We used a machine-learned model to estimate what the named method would give for every value below; these are not calculations or measurements. Some random noise has been added.

This section concerns one Sc atom in an interstitial position at the junction of Os and Si(110) (remark: an idealized interface), whose interface segregation energy (referenced to the dopant inside the semiconductor, negative if the best interface site attracts it) in surrogate r²SCAN is -2.91 eV.
According to surrogate r²SCAN, the dopant segregation energy for the Os (hcp)/Ge(001) heterointerface hosting the Bi-on-Ge substitution (remark: an idealized interface) equals -1.1 eV.
In this work, the interface segregation energy (lowest-energy interface site minus semiconductor bulk site) for Ta at an interstitial site at the junction of HfGe (FeB type) and Si(001) (remark: an idealized interface) at the surrogate r²SCAN level is about -3.22 eV.
For the interface segregation energy (referenced to the dopant inside the semiconductor, negative if the best interface site attracts it) for Al at a site normally held by Si at an interface site in the Be5Au/Si(110) stack (remark: an idealized interface), the surrogate r²SCAN value is about -1.2 eV.
With surrogate r²SCAN, the dopant segregation energy (positive if the dopant prefers the semiconductor interior to every interface site) for P on a host lattice site at the plane of contact between Ta and Si(110) (remark: an idealized interface) is -0.67 eV.
The surrogate r²SCAN value of the interface segregation energy (referenced to the dopant inside the semiconductor, negative if the best interface site attracts it) for substitutional Al in the interfacial region of HfGe/Si(111) (remark: an idealized interface) is -1.29 eV.
Next is N at an interstitial site at the junction of PtIn2 and Si(001) (remark: an idealized interface), where surrogate r²SCAN puts the interfacial dopant segregation energy at -2.2 eV.
Surrogate r²SCAN | a single Be atom replacing Si at the junction of CrGe and Si(111) (remark: an idealized interface) | best-site segregation energy | about -2.38 eV
According to surrogate r²SCAN, the segregation energy (dopant energy at the best interface site minus that inside the semiconductor) for a single Ni interstitial at the interface between Cd and Ge(001) (remark: an idealized interface) equals -1.5 eV.
The surrogate r²SCAN number for the segregation energy (final minus initial energy as the dopant leaves the semiconductor interior for the best interface site) of the Al_i defect at the plane of contact between Mo and Si(111) (remark: an idealized interface) is -2.72 eV.
The table lists the surrogate r²SCAN interface segregation energy for the Ni2Si/Ge(111) heterointerface hosting the Na_i defect (remark: an idealized interface) as -1.8 eV.
The surrogate r²SCAN prediction for the segregation energy (dopant energy at the best interface site minus that inside the semiconductor) of an interstitial Sc atom placed at the Cr3Si (A15)-on-Si(001) interface (remark: an idealized interface) is -2.5 eV.
Using surrogate r²SCAN, we find that the interfacial segregation energy for an interstitial S atom at the interface between In and Si(110) (remark: an idealized interface) is -3.55 eV.
We report the surrogate r²SCAN energy of segregation (dopant at the optimal interface site minus dopant in the semiconductor) for a single In atom replacing Si at the interface of TiGe2 on Si(111) (remark: an idealized interface) as -1.7 eV.
Surrogate r²SCAN puts the segregation energy per dopant atom for the Mo3Si (A15)/Ge(110) interface with Te occupying one Ge site (remark: an idealized interface) at -2.74 eV.
Our surrogate r²SCAN estimate of the dopant segregation energy (best interface site relative to the semiconductor interior, negative if the interface is preferred) for Al at an interstitial site where YIn3 (relaxed from COD 1539399) meets Si(001) (remark: an idealized interface) is -3.14 eV.
For one Cl atom in an interstitial position placed at the Ga0.9Al0.1O1.5-on-Si(001) interface (remark: an idealized interface; a learned potential made the glass), the surrogate r²SCAN best-site segregation energy is -4.4 eV.
